Rough figures, taken from calculations and perturbed at random

| compound | symmetry | system | theory | remark | result |
|---|---|---|---|---|---|
| zircon, ZrSiO4 | - | Al_Si-Al_Si complex | approximate HSE06 | - | complex binding energy for total charge 0 0.59 eV |
| ZnS | F-43m | Si_i carrying total charge 0, zinc-blende | approximate r2SCAN | At the highest saddle the closed shell isn't the lowest electronic state | rate-limiting migration barrier (in all three dimensions) 0.51 eV |
| monoclinic HfO2 | - | In-on-Hf substitution immediately neighbouring In on the Hf sublattice | approximate HSE06 | - | transition level above valence band (0/-2) 1.55 eV |
| c-In2O3 | - | Mo_In-Si_In pair | approximate HSE06 | - | binding energy associated with Mo_In(+3) + Si_In(+1) → Mo_In–Si_In(+4) -0.3 eV |
| wurtzite GaN | - | C on the N sublattice as a nearest neighbour of one Li atom in an interstitial position | approximate HSE06 | - | fixed-charge binding energy for C_N(-1) + Li_i(+1) → C_N–Li_i(0) 0.65 eV |
| wurtzite AlN | - | substitutional S on the N sublattice next to a S_N substitution | approximate HSE06 | - | location of ε(+2/+1) above the valence band edge 4.94 eV |
| cuprite (Cu2O) | - | Zn substituting for Cu and substitutional Mg on the Cu site side by side | approximate HSE06 | the host may rearrange around Mg_Cu–Zn_Cu(+1) | ε(+2/+1) − E_V 0.76 eV |
| hexagonal La2O3 | P-3m1 | F substituting for O next to substitutional Hf on the La sublattice | approximate HSE06 | - | thermodynamic charge transition level (+1/-1) from the valence band 4.69 eV |